Output of a DFT surrogate for materials that may not exist.

Formula  Space group  Theory  Effective mass of holes [mₑ]
AgAs3H27C31N2  P21/m  ML-r2SCAN+rVV10  3.4